# ML estimates for real and hypothetical materials (not simulated directly)

- half-Heusler LiBeAs: ML-r²SCAN+rVV10 α_V/3 at 300 K 16 ×10⁻⁶ K⁻¹
- SnIr₃ (I4/mmm, tetragonal): ML-r²SCAN, quasi-harmonic to first order direction-averaged linear expansion coefficient α_L(300 K) computed with the r2SCAN functional 8 ×10⁻⁶ K⁻¹
- ordered BaTa₂Se₁.₅S₂.₅ (Pm, monoclinic): ML-r²SCAN+rVV10, quasi-harmonic to first order direction-averaged linear expansion coefficient α_L(300 K) computed with the r2SCAN functional 8 ×10⁻⁶ K⁻¹
- ordered GeSe₀.₅S₁.₅ (P3₂21, trigonal): ML-r²SCAN, quasi-harmonic to first order direction-averaged linear expansion coefficient α_L(300 K) computed with the r2SCAN functional 13 ×10⁻⁶ K⁻¹
- C₆H₆N₄O₈ (P2₁, monoclinic): ML-r²SCAN, quasi-harmonic to first order direction-averaged linear expansion coefficient α_L(300 K) computed with the r2SCAN functional 22 ×10⁻⁶ K⁻¹
- Sn₈CN (F4̄3m, cubic): ML-r²SCAN, quasi-harmonic to first order direction-averaged linear expansion coefficient α_L(300 K) computed with the r2SCAN functional 7 ×10⁻⁶ K⁻¹
- BaCd₂(BO₃)₂ (P2₁2₁2₁, orthorhombic): ML-r2SCAN α_V/3 at 300 K 10 ×10⁻⁶ K⁻¹
- Ba3ZnO4 (P1): ML-r²SCAN+U α_V/3 at 300 K 13 ×10⁻⁶ K⁻¹
- Th₂TaAlCr₂N₄ (R3̄m, rhombohedral): ML-r²SCAN, quasi-harmonic to first order direction-averaged linear expansion coefficient α_L(300 K) computed with the r2SCAN functional 7 ×10⁻⁶ K⁻¹
- Sr₃ZnTiO₆ (R3̄c, rhombohedral): ML-r2SCAN α_V/3 at 300 K 14 ×10⁻⁶ K⁻¹
- Ca₄Ag₃ (R3̄m, rhombohedral): ML-r²SCAN, quasi-harmonic to first order direction-averaged linear expansion coefficient α_L(300 K) computed with the r2SCAN functional 19 ×10⁻⁶ K⁻¹
- Th₂C₂Bi (C2/c, monoclinic): ML-r²SCAN, quasi-harmonic to first order direction-averaged linear expansion coefficient α_L(300 K) computed with the r2SCAN functional 7 ×10⁻⁶ K⁻¹
- Al₄IrPdSi₂ (P6̄m2, hexagonal): ML-r2SCAN α_V/3 at 300 K 9 ×10⁻⁶ K⁻¹
- SrMoO₄ (strontium molybdate) (I4₁/a, tetragonal): ML-r²SCAN, quasi-harmonic to first order direction-averaged linear expansion coefficient α_L(300 K) computed with the r2SCAN functional 12 ×10⁻⁶ K⁻¹
- BiRuTe (P2₁/c, monoclinic): ML-r²SCAN+rVV10, quasi-harmonic to first order direction-averaged linear expansion coefficient α_L(300 K) computed with the r2SCAN functional 8 ×10⁻⁶ K⁻¹
- ZrTi₂AgC (P4/mmm, tetragonal): ML-r2SCAN α_V/3 at 300 K 7 ×10⁻⁶ K⁻¹